Properties predicted by machine learning for possibly hypothetical materials (not simulated directly).

ML-DFT (r2SCAN) run on Be5Au on β-Ga2O3(100) finished: interface energy = -3.53 J/m^2
ML-DFT (r2SCAN) run on 4H-SiC(0001)/ZrGa interface finished: interface energy = 1.84 J/m^2